Compound, Symmetry, Method, Electrical resistivity times electron MFP [×10⁻¹⁶ Ω m²]
Cu15Zn4Ga, P4/mmm, ML-r2SCAN, 8.1
Sc2V4B3N3, C2/c, ML-r2SCAN, 25.2
Ta5AlTe2, "I4/mcm, No. 140", ML-r2SCAN, 24.9
Ca2Rh3As2, "C2/m, No. 12", ML-r2SCAN, 20.7
ordered CaPd2In0.5Ga1.5, "P-4m2, No. 115", ML-r2SCAN, 13.5
Sr5Mg2Bi2Pd3Rh2, P31m, ML-r2SCAN, 29.8
YIn4N5, "R3m, No. 160", ML-r2SCAN, 469
LiMgRhGa, F-43m, ML-r2SCAN, 8.9
Ca2LuZrSc2Bi2As, Amm2, ML-r²SCAN+rVV10, 33.7
ZrBi4, "I-42m, No. 121", ML-r²SCAN+rVV10, 20.5
Sc3Ni2In4, "P-6, No. 174", ML-r2SCAN, 31.5
Sc4ZrIn, "Pmmm, No. 47", ML-r2SCAN, 20.2